cubic ZnSr$_{3}$Te$_{4}$ (space group P$\bar{4}$3m), substitutional Ni on the Zn site ($\mathrm{Ni_{Zn}}$)
functional: ML-HSE06
remark: further charges may be stable
transition level above valence band (0/-1): 1.57 eV

orthorhombic mercury sulfide (space group Pbcm), substitutional Ni on the Hg site ($\mathrm{Ni_{Hg}}$)
functional: ML-r2SCAN+rVV10 with HSE06 band edges
remark: further charges may be stable
transition level above valence band (0/-1): 1.74 eV

tetragonal Ag$_{2}$CdGeS$_{4}$ (space group I$\bar{4}$2m), S monovacancy ($\mathrm{V_{S}}$)
functional: ML-r2SCAN+rVV10 with HSE06 band edges
remark: further charges may be stable
transition level above valence band (0/-1): 1.43 eV

MgRuS2 (space group P-3m1), Dy on Ru's site
functional: ML-r2SCAN with HSE06 band edges
remark: further charges may be stable; 4f levels left out
transition level above valence band (0/-1): 1.44 eV

tetragonal Cd$_{2}$GeSiP$_{4}$ (space group I$\bar{4}$), substitutional Li on the Cd site ($\mathrm{Li_{Cd}}$)
functional: ML-r2SCAN with HSE06 band edges
remark: further charges may be stable
transition level above valence band (0/-1): 0.02 eV

rhombohedral Ca$_{2}$Pb$_{7}$O$_{16}$ (space group R$\bar{3}$), substitutional Tl on the Pb site ($\mathrm{Tl_{Pb}}$)
functional: ML-r2SCAN with HSE06 band edges
remark: further charges may be stable
transition level above valence band (0/-1): 0.93 eV

tetragonal KNb$_{2}$V$_{3}$O$_{13}$ (space group P4$_{1}$2$_{1}$2), Nb monovacancy ($\mathrm{v_{Nb}}$)
functional: ML-r2SCAN with HSE06 band edges
remark: further charges may be stable
transition level above valence band (0/-1): 1.62 eV

tetragonal SrCuBS$_{4}$ (space group P4$_{2}$/mnm), substitutional Li on the Sr site ($\mathrm{Li_{Sr}}$)
functional: ML-HSE06
remark: further charges may be stable
transition level above valence band (0/-1): 0.33 eV